Properties predicted by machine learning for possibly hypothetical materials:

With ML-DFT (r2SCAN), we obtain for Ga3Au4PtSr2 (P-4m2, #115) a plasma frequency of 4.76 eV. With ML-DFT (r2SCAN), we obtain for Ba8Cs (P6/mmm, #191) a plasma frequency of 1.38 eV. Calculations on Pt19Co7MnSc2 (C2/m, #12) with ML-r²SCAN, from the Fermi surface yield an average unscreened plasma frequency of 3.43 eV. With ML-DFT (r2SCAN), we obtain for Ga4CoNi2Y (R-3m, #166) a plasma frequency of 3.76 eV. Calculations on FeCo6 (C2/m) with ML-r²SCAN+rVV10 yield a plasma frequency of 7.41 eV. Calculations on ordered Ca0.5Sr0.5Ru (Fm-3m, #225) with ML-DFT (r2SCAN) yield a plasma frequency of 4.50 eV. With ML-DFT (r2SCAN), we obtain for GaAu3Y (Pnma, #62) a plasma frequency of 4.13 eV. Calculations on Bi12Yb2Sr9 (Pmn21, #31) with ML-r²SCAN, from the Fermi surface yield an average unscreened plasma frequency of 1.71 eV. Calculations on WTl3Ti2Pu2S2O12 (P1, #1) with ML-DFT (r2SCAN) yield a plasma energy ħω_p (r2SCAN) of 0.52 eV. Calculations on BiSn4Ba3P8 (P-43m, #215) with ML-DFT (r2SCAN) yield a plasma frequency of 2.04 eV. With ML-DFT (r2SCAN), we obtain for CaSc2Ir6Ru3 (R-3m) a plasma frequency of 3.39 eV. Calculations on Ti3Mg2Mo (P21/m) with ML-DFT (r2SCAN) yield a plasma energy ħω_p (r2SCAN) of 2.24 eV. Calculations on PdNiAlTi (Pmm2, #25) with ML-DFT (r2SCAN) yield a plasma frequency of 3.79 eV. Calculations on Ga5Pt2 (C2/c, #15) with ML-DFT (r2SCAN) yield a plasma frequency of 4.04 eV. Calculations on Mn4Ga5Ge15 (Cm) with ML-DFT (r2SCAN) yield a plasma frequency of 1.65 eV. Calculations on Ga2ZnAu (P4/mmm, #123) with ML-DFT (r2SCAN) yield a plasma energy ħω_p (r2SCAN) of 9.21 eV. With ML-DFT (r2SCAN), we obtain for Ir5Ni10Zr6Ba3 (Cmcm, #63) a plasma frequency of 2.23 eV. Calculations on ordered Hf0.5Zr0.5Co3Ni (R-3m, #166) with ML-DFT (r2SCAN) yield a plasma frequency of 2.74 eV. Calculations on Au5Y6 (Immm, #71) with ML-DFT (r2SCAN) yield a plasma frequency of 3.23 eV. With ML-r²SCAN+rVV10, we obtain for NiSc2P2 (P63/mmc, #194) a plasma frequency of 2.58 eV. Calculations on Mg2BaGe (P4/nmm, #129) with ML-DFT (r2SCAN) yield a plasma frequency of 2.52 eV. With ML-DFT (r2SCAN), we obtain for Co11Fe2Ga6Hf2Ce (I-4m2, #119) a plasma frequency of 2.48 eV. With ML-DFT (r2SCAN), we obtain for Ni2Zn9AlYO2 (P-3m1, #164) a plasma frequency of 3.88 eV. With ML-DFT (r2SCAN), we obtain for Cr2Ti3Si3 (P63/mcm, #193) a plasma frequency of 1.90 eV. With ML-DFT (r2SCAN), we obtain for Nb2Zn3Pd9Au4 (P42/mnm) a plasma frequency of 3.17 eV. Calculations on AlNb3Ta2 (P4/mmm, #123) with ML-DFT (r2SCAN) yield a plasma frequency of 4.79 eV. With ML-DFT (r2SCAN), we obtain for ordered NiGe0.5Sn0.5 (P21/m, #11) a plasma frequency of 5.60 eV. Calculations on Pt4Y3La (Pm, #6) with ML-DFT (r2SCAN) yield a plasma frequency of 3.63 eV. With ML-DFT (r2SCAN), we obtain for Y4Al2Cu5GeIr (P4/nmm, #129) a plasma frequency of 3.48 eV. Calculations on Y2RhCu3 (Pmm2) with ML-DFT (r2SCAN) yield a plasma frequency of 4.45 eV. Calculations on ordered AgIn0.5Al0.5 (Pmm2, #25) with ML-DFT (r2SCAN) yield a plasma frequency of 7.23 eV. Calculations on La2Rh5InB2 (P4/mbm) with ML-DFT (r2SCAN) yield a plasma frequency of 2.90 eV.